Estimates, from a fitted model

Columns: ML-estimated lattice contribution to the thermal conductivity [W/(m K)]; ML-estimated thermal conductivity [W/(m K)]; ML-estimated compression modulus [GPa]
Ga0.11AsIn0.89 | 11.0 8.6 60
YbIr6Si4 | 5.2 13.2 248
MgGeP | 5.3 5.1 58
La3YTe6 | 1.37 0.86 54
Yb₀.₉₄Fe₄Sb₃.₆₂₁N₈.₄₄₉ | 10.8 11.0 125
In₀.₉₃Fe₀.₀₇Sb | 3.09 3.36 47.9
ErGe₅Nb₆ | 6.9 10.9 159
Ge₂Sb₂Tb₅ | 2.32 2.69 70
OSeSi | 4.92 5.0 19.7
Bi₆Ga₂Sr₅ | 0.72 0.72 36.8
Ge2TeS (R3m) | 1.19 1.02 39.3
CrGeSe3 | 3.65 2.78 41.0
Ge₃₁P₁₇ | 9.1 10.1 45.2